Properties predicted by machine learning for real and hypothetical materials

Compound	Symmetry	Case	Functional	Remark	E(0/+) - E$_{VBM}$ [eV]
Si$_5$O(AsO$_4$)$_6$	R$\bar{3}$	phosphorus substituting for arsenic (PAs)	ML-r2SCAN with HSE06 band edges	further charges may be stable	0.64